Predictions of a model fitted to DFT for possibly hypothetical materials (not calculations):

ML-r²SCAN+rVV10 run on orthorhombic P₃SV₄ [Pmm2] (remark: without LO-TO splitting) finished: maximum zone-center phonon frequency (no LO-TO splitting) = 440 cm^-1
ML-DFT-r2SCAN run on triclinic Ag₂Bi₂Hf₂Pd₇ [P1̄] finished: estimated energy gap = 0.00 eV
ML-r²SCAN, quasi-harmonic to first order run on tetragonal PS₄Y [I4₁/a] finished: average linear CTE at 300 K (r2SCAN) = 12.0 ppm/°C
ML-r²SCAN+rVV10 run on orthorhombic AgDySrTe₃ [Cmcm], temperature: 300 finished: directionally averaged lattice thermal conductivity κl at 300 K for a monoisotopic composition (Peierls–Boltzmann equation, r2SCAN) = 1.06 W/(m·K)
ML-DFT-r2SCAN run on orthorhombic Ga₂IrLa [Cmcm], (150) surface finished: specific surface energy = 1.11 J m-2
ML-DFT-r2SCAN run on amorphous Si51Ti49 oxide (remark: a learned potential made the glass) finished: DC dielectric constant = 9.2
ML-DFT-r2SCAN run on Rb3Au7 [Cmmm] finished: estimated energy gap = 0.00 eV
ML-r²SCAN+rVV10 run on Ba6SbP3 [P21/m], (001) surface, from the bulk band edges finished: ionization potential = 2.40 eV
ML-r²SCAN+rVV10 run on MnSb2TeP2S10 [Pc] finished: formation energy per atom = -0.38 eV per atom
ML-DFT-r2SCAN run on tetragonal Cd₃HgSe₈Zr₂ [I4₁/a], for T = 300 K finished: phonon thermal conductivity of the isotopically pure crystal = 0.72 W/(m·K)
ML-r²SCAN+rVV10 run on rhombohedral AsSe₃Tm₃ [R3c], neutral Se vacancy, Se-rich conditions finished: E_form = 4.42 eV
ML-DFT-HSE06 run on rhombohedral Bi₂Mg₇Si₂ [R3̄m] finished: estimated energy gap = 0.16 eV
ML-r²SCAN+rVV10 with HSE06 band edges run on hexagonal BaAgSb(0001) covered by orthorhombic LaYO₃(001) finished: valence band discontinuity ΔEv (positive if higher in LaYO₃) = -4.03 eV
ML-DFT-r2SCAN run on H in Ni at 750 K finished: grain boundary segregation free energy = -0.27 eV
ML-DFT-HSE06 run on cubic EuSe [Fm3̄m] finished: estimated energy gap = 0.76 eV
an ML model of a learned potential run on amorphous Si62Y27Al8Sc3 oxide finished: ρ = 3.12 g/cm3
ML-DFT-HSE06 run on monoclinic C₃H₄N₄O [P2₁/c], Ni-for-H substitution (remark: further charges may be stable) finished: (−/0) acceptor level above the valence band = 3.31 eV
ML-DFT-r2SCAN run on stannite-type Cu₂FeGeSe₄, Cu_Fe–Fe_Cu double antisite, charge: 0 finished: antisite pair formation energy (nearby sites) = 0.21 eV
ML-r²SCAN+rVV10 run on amorphous 73.1ZrO₂-16.1TiO₂-7.5In₂O₃-3.2ZnO (mol%) (remark: a learned potential made the glass) finished: per-atom formation energy = -3.37 eV per atom
ML-r²SCAN+rVV10 run on monoclinic BiO₃Sc [P2₁/m], for T = 300 K finished: phonon thermal conductivity of the isotopically pure crystal = 5.4 W/(m·K)
ML-DFT-r2SCAN run on orthorhombic O₉RaSi₃Sn [Pba2] finished: direction-averaged coefficient of linear thermal expansion (CLTE) at 300 K = 3.8 ppm/°C
ML-r²SCAN+rVV10 run on MgGa₂O₄(001)–Al₃Sc(111) interface (remark: this method failed a lab check) finished: W_sep = 0.97 J m-2
ML-DD-r²SCANH with spin-orbit coupling run on triclinic Al₈Ga₁₆N₃₂Si₇Sn [P1] finished: estimated energy gap = 3.32 eV
ML-r²SCAN+rVV10 run on B-terminated W₂B(001)–TiAl(101) interface (remark: this method failed a lab check) finished: W_sep = 4.41 J m-2
ML-DFT-r2SCAN run on Li2SeO4 [P21/c], neutral O vacancy, O-rich finished: E_form = 1.47 eV
ML-r²SCANh run on monoclinic GeMg₅Se₁₇TlZn₃ [P2], neutral Tl vacancy, Tl-rich conditions finished: E_form = 2.09 eV
ML-r²SCAN with HSE06 band edges run on 4H-SiC(0001̄) covered by TiAl₃ (remark: this method failed a lab check) finished: electron injection barrier = 2.23 eV
ML-r²SCAN+rVV10 run on hexagonal Br₃Ge₉I₂La₁₇ [P6₃/mmc] finished: formation energy per atom = -1.16 eV per atom
ML-RPBE run on Ba2IrPtGe [P4/nmm], (103) surface finished: E_ads(H) from RPBE = -0.55 eV
ML-r²SCAN+U run on Ca7NiIr2O12 [R32] finished: estimated energy gap = 0.20 eV
ML-DFT-r2SCAN run on NdCuW2O8 [P-1] finished: electron effective mass m* = 2.28 m_0
ML-RPBE run on monoclinic Al₃GeSr₂ [Cm], (001) surface finished: E_ads(O) from RPBE = -1.83 eV